Calculated results with some random noise added

| formula | case | theory | remark | transition level above valence band (+3/+1) [eV] |
|---|---|---|---|---|
| monoclinic HfO2 | S substituting for O immediately neighbouring the Ta-on-Hf substitution | approximate HSE06 | a level of S_O–Ta_Hf may be missing | 1.99 |